Predictions of a model fitted to DFT for real and hypothetical materials (not first-principles results).

Within ML-r2SCAN, the Al_Si–Si_Al double antisite in hexagonal Si₄Al₃ (space group P6/mmm, No. 191) (charge: 0) is found to have an energy to exchange two nearby atoms of 0.36 eV.